{"formula": "CrPt4CuGa2", "sg": "P4/mmm", "xc": "ML-r²SCAN", "estimated band-gap energy [eV]": 0.00}
{"formula": "Ta3Sn7", "sg": "C2/m", "xc": "ML-r²SCAN", "bulk modulus B [GPa]": 95}